Calculated results with some random noise added

| compound | symmetry | case | theory | remark | result |
|---|---|---|---|---|---|
| Ge | Fd-3m | Al migration by the interstitial mechanism, diamond-cubic, charge +1 | approximate r2SCAN | - | three-dimensional migration energy 1.18 eV |
| gallium(III) antimonide | - | diffusion of interstitial lanthanum, 3+ charge state | approximate HSE06 | - | three-dimensional migration energy 1.26 eV |
| bixbyite scandium sesquioxide | - | diffusion of interstitial arsenic, 5+ charge state | approximate r2SCAN | r2SCAN's barrier changed by -0.57 eV from the smaller supercell to the larger, so it may not be converged in the cell's size | three-dimensional migration energy 2 eV |
| zinc-blende boron nitride | - | diffusion of interstitial zinc, neutral charge state | approximate r2SCAN | At the highest saddle the closed shell isn't the lowest electronic state | three-dimensional migration energy 4.52 eV |
| ordered zinc-blende SiGe | - | diffusion of interstitial phosphorus, 1+ charge state | approximate r2SCAN | - | three-dimensional migration energy 0.27 eV |
| garnet Y₃Al₅O₁₂ | - | diffusion of interstitial arsenic, 3+ charge state | approximate r2SCAN | - | migration barrier height along [1 1 1] 0.7 eV |
| β-gallium sesquioxide | - | migration of the Ti_Ga–V_Ga pair, 2- charge state | approximate r2SCAN | - | migration barrier height along [0 1 0] 2.46 eV |
| WS2 | P63/mmc | Cl migration by the interstitial mechanism, bulk 2H, charge -1 | approximate r2SCAN | r2SCAN's barrier changed by -0.32 eV from the smaller supercell to the larger, so it may not be converged in the cell's size | migration energy barrier E_m parallel to the (0 0 1) plane 1.53 eV |
| bulk 2H-moly disulfide | - | diffusion of interstitial magnesium, 2+ charge state | approximate r2SCAN | - | migration energy barrier E_m parallel to the (0 0 1) plane 0.78 eV |
| zinc-blende boron monoarsenide | - | diffusion of interstitial silver, 1+ charge state | approximate r2SCAN | - | three-dimensional migration energy 1.1 eV |
| corundum aluminum(III) oxide | - | diffusion of interstitial silicon, 4+ charge state | approximate HSE06 | r2SCAN's barrier changed by +0.51 eV from the smaller supercell to the larger, so it may not be converged in the cell's size | three-dimensional migration energy 3.44 eV |
| zircon-type ZrSiO₄ | - | diffusion of interstitial hafnium, 2+ charge state | approximate HSE06 | In r2SCAN a form with the displaced host atom further from the guest, or the host further rearranged, lies up to 0.1 eV below the lowest compact form | migration barrier height along [0 0 1] 1.02 eV |